Machine-learning estimates for known or invented materials (not first-principles results):

With ML-r²SCAN with HSE06's shift, we obtain for non-crystalline Si–Ge–Y–O (23.9 at.% Si, 8.1 at.% Ge, 1.7 at.% Y and 66.4 at.% O) (remark: a learned potential made the glass; this method failed a lab check) an estimated Tauc gap energy E_T of 5.95 eV.

With ML-r²SCAN with HSE06's shift, we obtain for non-crystalline Si–Bi–O (30.2 at.% Si, 3.7 at.% Bi and 66 at.% O) (remark: a learned potential made the glass; this method failed a lab check) an estimated Tauc gap energy E_T of 5.43 eV.

Calculations on non-crystalline Si–Na–Zr–Ti–O (17.3 at.% Si, 10.4 at.% Na, 6.6 at.% Zr, 4.2 at.% Ti and 61.5 at.% O) with ML-r²SCAN with HSE06's shift (remark: a learned potential made the glass; this method failed a lab check) yield an estimated Tauc gap energy E_T of 4.72 eV.

With ML-r²SCAN with HSE06's shift, we obtain for non-crystalline Si–Ca–Zr–O (22.1 at.% Si, 10.3 at.% Ca, 4.4 at.% Zr and 63.2 at.% O) (remark: a learned potential made the glass; this method failed a lab check) an estimated Tauc gap energy E_T of 5.91 eV.